Q: What does ML-r2SCAN meta-GGA give for Ti solute in Pt at 600 K?
A: The free energy of segregation to grain boundaries is 0.0 eV.

Task: estimate the ML-r2SCAN meta-GGA result for Cl solute in W at 650 K.
Answer: free energy of segregation to grain boundaries -2.8 eV

Task: estimate the ML-r2SCAN meta-GGA result for As solute in Ru at 650 K.
Answer: free energy of segregation to grain boundaries -0.9 eV

Q: What does ML-r2SCAN meta-GGA give for Tl in Rh at 650 K?
A: The free energy of segregation to grain boundaries is -0.8 eV.

Q: What does ML-r2SCAN meta-GGA give for Pb in Pt at 900 K?
A: The free energy of segregation to grain boundaries is -0.5 eV.

Q: What does ML-r2SCAN meta-GGA give for W solute in Al at 550 K?
A: The free energy of segregation to grain boundaries is -0.4 eV.

Task: estimate the ML-r2SCAN meta-GGA result for Hf in Co at 800 K.
Answer: free energy of segregation to grain boundaries -0.8 eV

Q: What does ML-r2SCAN meta-GGA give for Cd solute in Al at 650 K?
A: The free energy of segregation to grain boundaries is -0.4 eV.

Q: What does ML-r2SCAN meta-GGA give for Rh solute in Mo at 800 K?
A: The free energy of segregation to grain boundaries is -1.2 eV.

Q: What does ML-r2SCAN meta-GGA give for Mg solute in Al at 700 K?
A: The free energy of segregation to grain boundaries is -0.3 eV.

Task: estimate the ML-r2SCAN meta-GGA result for Mg in Ag at 550 K.
Answer: free energy of segregation to grain boundaries -0.1 eV

Q: What does ML-r2SCAN meta-GGA give for I solute in Ag at 600 K?
A: The free energy of segregation to grain boundaries is -0.6 eV.